ML estimates for real and hypothetical materials (not calculations):

Calculations on K₂Ni (112̄2) (space group P6₃/mmc, hexagonal) with ML-r2SCAN+rVV10 yield a surface energy σ of 0.2 J/m2. Calculations on amorphous Si55Al42Sr3 oxide with ML-r²SCAN (remark: a learned potential made the glass) yield a predicted bandgap with tail states of 4.6 eV. Calculations on Mg on Er's site in ErMoO4Cl (space group C2/m) (in the growth that favours it most) with ML-r2SCAN with HSE06 band edges (remark: further charges may be stable) yield a defect formation energy at mid-gap of 1.4 eV. Calculations on La₂MgSn₃ (space group Cmmm, orthorhombic) with ML-r²SCAN yield a bulk elastic modulus of 54 GPa. Calculations on amorphous Si58N35O7 at 2.537 g/cm³ with ML-r²SCAN (remark: a learned potential made the glass) yield an ε(0) of 11. Calculations on KCuO₂ (110)/PbSe (100) with ML-r2SCAN+rVV10 with HSE06 band edges yield a barrier height for holes going from the film to the substrate of -2.1 eV. With ML-HSE, we obtain for Li at an interstitial site (Liᵢ) in Na₂Se (space group Fm3̄m, cubic) (remark: further charges may be stable) an E(+/0) - E_VBM of 3.0 eV. With ML-r²SCAN, we obtain for a crystalline Pt₃W/HfSiO₄ gate stack, interfacial oxygen 7 nm⁻² (remark: a learned potential made the glass; this method failed a lab check) an effective work function (EWF) of 6.2 eV. Calculations on Hf₆Sc₂GeB₃ (0001) (space group R3̄m, rhombohedral) with an ML model of the study of adsorption in HSE06 (starting from r2SCAN's structures) yield an energy of adsorption of CO from the Heyd–Scuseria–Ernzerhof (HSE06) functional of -3.5 eV. Calculations on amorphous Lu93Sc7 oxide with ML-r2SCAN+rVV10 (remark: a learned potential made the glass) yield a tensile modulus of 120 GPa. With ML-r²SCAN, we obtain for Hf₂Ca (space group P6₃/mmc, hexagonal) (remark: without LO-TO splitting) a highest phonon wavenumber at q = 0 (without LO–TO splitting) of 179 cm^-1. With ML-r2SCAN+rVV10 with HSE06 band edges, we obtain for CaO (100)/InSe (0001) [P6̄m2] a barrier height for holes going from the film to the substrate of 0.2 eV. With ML-r2SCAN+U, we obtain for ZnMnZrO₄ (041) (space group Cmcm, orthorhombic) (from the bulk band edges) an ionization energy of 4.9 eV. With ML-HSE, we obtain for the (010) surface of FeTe2 (space group Pnnm) (from the bulk band edges) an ionization energy of 4.8 eV. With ML-HSE, we obtain for Cs₂ReBr₅Cl (space group I4mm, tetragonal) a predicted bandgap of 2.8 eV. Calculations on ThSc₂Pd (space group Cmcm, orthorhombic) with ML-r²SCAN yield an αV/3 at 300 K of 10 10⁻⁶/K. Calculations on PbNd2Si2S8 (space group Cc) with ML-G0W0 with spin-orbit coupling (remark: 4f levels left out) yield a predicted bandgap of 3.5 eV. Calculations on amorphous Hf63Ba37 oxynitride with 15% N with ML-r²SCAN (remark: a learned potential made the glass) yield an ε(0) of 17. With ML-r2SCAN with HSE06 band edges, we obtain for the Tm self-interstitial (Tmᵢ) in TmCuS₂ (space group Pnma, orthorhombic) (remark: further charges may be stable; 4f levels left out) an E(+/0) - E_VBM of 2.5 eV. With ML-r2SCAN+rVV10 with HSE06 band edges, we obtain for rhombohedral Al₂O₃ (011̄2)/AgAlSe₂ (101) a barrier height for holes going from the film to the substrate of -3.1 eV. Calculations on the interchange of one K atom and one Sb atom in K₂BaSb₂O₇ (space group I4/mmm, tetragonal) (charge: 0) with ML-r²SCAN yield an antisite pair formation energy (nearby sites) of 5.6 eV. With ML-r2SCAN+rVV10, we obtain for Si–Ti–Al–O glass (24.5 at.% Si, 5.1 at.% Ti, 4.4 at.% Al and 65.9 at.% O) (remark: a learned potential made the glass) a tensile modulus of 68 GPa. With ML-r2SCAN+rVV10, we obtain for amorphous Si56Al18Sr15B11 oxide (remark: a learned potential made the glass) a tensile modulus of 62 GPa. With ML-r²SCAN, we obtain for Sc₅AgBi₃ (space group P6₃/mcm, hexagonal) a shear modulus of 39 GPa.